| Crystal | Symmetry | Case | Functional | Result |
|---|---|---|---|---|
| ScSBr | Pmmn | - | ML-r²SCAN+rVV10 | direction-averaged phonon thermal conductivity of the isotopically pure crystal at 300 K from the Boltzmann transport equation with r2SCAN 5.4 W m⁻¹ K⁻¹ |
| AgMg2AlTe4 | Pmn21 | temperature: 300 | ML-r2SCAN | direction-averaged phonon thermal conductivity of the isotopically pure crystal at 300 K from the Boltzmann transport equation with r2SCAN 2.36 W m⁻¹ K⁻¹ |
| Cu2ZnSiTe2S2 | No. 14 | for T = 300 K | ML-r2SCAN | lattice thermal conductivity κl in the absence of isotopic disorder 3.8 W m⁻¹ K⁻¹ |
| Ca11Si4O19 | Cm | - | ML-r2SCAN | direction-averaged phonon thermal conductivity of the isotopically pure crystal at 300 K from the Boltzmann transport equation with r2SCAN 1.45 W m⁻¹ K⁻¹ |
| SrAl2(As2O7)2 | No. 2 | for T = 300 K | ML-r2SCAN | lattice thermal conductivity κl in the absence of isotopic disorder 3.3 W m⁻¹ K⁻¹ |
| Cd3Be4Se7 | P63 | temperature: 300 | ML-r2SCAN | direction-averaged phonon thermal conductivity of the isotopically pure crystal at 300 K from the Boltzmann transport equation with r2SCAN 5.6 W m⁻¹ K⁻¹ |
| KBaHfTaO6 | No. 129 | for T = 300 K | ML-r²SCAN+U | lattice thermal conductivity κl in the absence of isotopic disorder 7.2 W m⁻¹ K⁻¹ |
| LiYAlPN4 | No. 82 | temperature: 300 | ML-r2SCAN | direction-averaged phonon thermal conductivity of the isotopically pure crystal at 300 K from the Boltzmann transport equation with r2SCAN 12.0 W m⁻¹ K⁻¹ |
| Nd3NiInS7 | P63 | at 300 K | ML-r2SCAN | lattice thermal conductivity κl in the absence of isotopic disorder 1.30 W m⁻¹ K⁻¹ |
| Rb5B6ClO11 | R3m | at 300 K | ML-r2SCAN | lattice thermal conductivity κl in the absence of isotopic disorder 0.70 W m⁻¹ K⁻¹ |
| CdV2O6 | No. 12 | temperature: 300 | ML-r2SCAN | direction-averaged phonon thermal conductivity of the isotopically pure crystal at 300 K from the Boltzmann transport equation with r2SCAN 4.2 W m⁻¹ K⁻¹ |
| Cu2SbGaSeS3 | No. 1 | for T = 300 K | ML-r2SCAN | lattice thermal conductivity κl in the absence of isotopic disorder 3.08 W m⁻¹ K⁻¹ |